Ba<sub>2</sub>MgIn<sub>2</sub>Ge<sub>3</sub>P<sub>8</sub> (P31m, no. 157) was studied in ML-r2SCAN+rVV10, where its hole effective mass equals 0.68 m0.

NaAgRuF<sub>6</sub> (P-31c, no. 163) was studied in ML-DFT-r2SCAN, where its hole effective mass equals 10.1 m0.

Within ML-r2SCAN+U, SrRhAsO<sub>6</sub> (P312, no. 149) is found to have a hole effective mass of 3.9 m0.

CaWO<sub>4</sub> (C2/c, no. 15) was studied in ML-r2SCAN+rVV10, where its hole effective mass equals 2.59 m0.

Within ML-r2SCAN+rVV10, Cs2SiSeS2 (C2/m) is found to have a hole effective mass of 3.3 m0.

Within ML-r2SCAN+U, KPaVFeO<sub>7</sub> (P-1, no. 2) is found to have a hole effective mass of 7.1 m0.

As16O41 (C2) was studied in ML-DFT-r2SCAN, where its hole effective mass equals 11.2 m0.

Within ML-DFT-r2SCAN, Ca2Zn(BO3)2 (C2/m) is found to have a hole effective mass of 1.58 m0.

TlLuF<sub>6</sub> (R-3, no. 148) was studied in ML-DFT-r2SCAN, where its hole effective mass equals 5.1 m0.

C13H10BrN3O (P-1) was studied in ML-r2SCAN+rVV10, where its hole effective mass equals 7.6 m0.

BaSr<sub>2</sub>Ca<sub>2</sub>F<sub>10</sub> (I4/mmm, no. 139) was studied in ML-DFT-r2SCAN, where its hole effective mass equals 4.9 m0.

CsInBr<sub>4</sub> (Pnna, no. 52) was studied in an ML model of a calculation of effective masses (r2SCAN on HSE06's structure, without spin-orbit coupling), where its average effective mass of holes equals 5.0 m0.

Within ML-DFT-r2SCAN, LuInF6 (R-3) is found to have a hole effective mass of 7.1 m0.

Within ML-r2SCAN+rVV10, Na<sub>2</sub>Mg<sub>3</sub>S<sub>4</sub> (C2/c, no. 15) is found to have a hole effective mass of 1.73 m0.

Within ML-r2SCAN+rVV10, CsBaNbS<sub>4</sub> (C2/m, no. 12) is found to have a hole effective mass of 1.71 m0.

Within ML-r2SCAN+U+rVV10, K<sub>2</sub>MoF<sub>4</sub>Cl<sub>2</sub> (C2/m, no. 12) is found to have a hole effective mass of 11.5 m0.